About these data: all values are estimated by a machine-learned model of the named method and are neither calculated nor measured. Some random noise has been added.

With ML-predicted r2SCAN, the relaxed film-substrate work of separation for Au(111) bonded to B-ended rhenium diboride-type ReB2(0001) with 3.9 atoms of Cl per square nanometre in between (remark: not checked against measurements) is 0.1 J/m2.
With the ML-predicted HSE06 functional, the binding energy (drop in energy from two distant neutral defects to one neutral pair) for Cr occupying one Hf site and Cu occupying one Hf site in adjacent positions in the monoclinic HfO2 lattice works out to 1.8 eV.
For the relaxed adhesion energy (work per area to split the interface, minimized over which surface keeps the impurity) of a layer of Pd(001) on a substrate of HfO2(111) (baddeleyite structure) with 5.1e14 Cl atoms per square centimetre sandwiched between them (remark: this method failed a lab check: a work of adhesion's change between two substrates), ML-predicted r2SCAN+rVV10 yields 0.5 J/m2.
With ML-predicted HSE06, the total vacancy-dopant binding energy for a complex of one vacancy and three C and one In on adjoining lattice sites in germanium (remark: all defects neutral) is 1.3 eV.
The entry for an extra Na atom between lattice sites immediately neighbouring an extra Cr atom between lattice sites in SiGe records the ML-predicted HSE06 binding energy (separated minus paired, all defects neutral) as 1.0 eV.
What does ML-predicted HSE06 give for the binding energy (cost of moving the two defects far apart, all species neutral) of one Na atom adsorbed on the sheet adjacent to O occupying one Se site in monolayer MoSe2? 1.31 eV.
Note on a layer of Co(0001) on a substrate of rock salt-type TaN(110) with an amount of Al equivalent to 0.30 ML sandwiched between them (remark: not checked against measurements): work of adhesion (energy per area to part the interface into relaxed surfaces, leaving the impurity where the energy is lower) with ML-predicted r2SCAN is 3.47 J/m2.
Result for a substitutional Sb atom at the interface of Y on Si(111) (remark: an idealized interface), ML-predicted r2SCAN level, interface segregation energy (lowest-energy interface site minus semiconductor bulk site): -2.0 eV.
As for an interface holding an amount of F equivalent to 1.00 ML between AgMg(110) and TiSi-ended Ti5Si3(10-11) (Mn5Si3 structure) (remark: not checked against measurements), the interfacial work of separation (both surfaces relaxed, impurity retained by the one that binds it more strongly) with ML-predicted r2SCAN comes out at 0.78 J/m2.
ML-predicted HSE06 | N at an interstitial site and a single Ag atom replacing Ge on neighbouring sites in SiGe, ordered as zinc blende (the real alloy is random) | binding energy (separated minus paired, all defects neutral) | 1.0 eV
Within ML-predicted HSE06, the pair stabilization energy (energy saved by combining two neutral defects into a neutral complex) for zircon, ZrSiO4 containing an extra Cl atom between lattice sites and an interstitial Pd atom as nearest neighbours comes to 4.74 eV.
The ML-predicted r2SCAN+rVV10 number for the work of separation of the Al(111)/C49-type HfSi2(101) stack with 2.7e14 atoms/cm² of H between the layers (remark: this method has passed no lab check, and failed one on pairs that react) is about 1.9 J/m2.
ML-predicted r2SCAN puts the interface segregation energy (lowest-energy interface site minus semiconductor bulk site) for Ag at an interstitial site at the boundary between Ge(001) and a film of Li (remark: an idealized interface) at -1.39 eV.
The ML-predicted r2SCAN result for the interface segregation energy of interstitial O where Zr meets Ge(001) (remark: an idealized interface) is -2.4 eV.
ML-predicted HSE06 | an extra C atom between lattice sites trapped by the dopant-decorated vacancy SbV in germanium | trapping energy (energy released when the neutral cluster binds one more neutral interstitial) | 4.0 eV
Using ML-predicted r2SCAN, we find that the minimum segregation energy (interface minus semiconductor interior, at the most favourable site) for Cr at an interstitial site at the interface of Si(001) with an overlayer of YPt2 (remark: an idealized interface) is -1.7 eV.
Result for a vacancy whose nearest neighbours include two C and one Bi in Si, ML-predicted HSE06 level, total binding energy (fully separated minus clustered, neutral charge states throughout): about 3.1 eV.
The value we adopt for the ML-predicted HSE06 binding energy of the Co_i defect immediately neighbouring one Pt atom in an interstitial position in rutile GeO2 (remark: all defects neutral) is 0.2 eV.
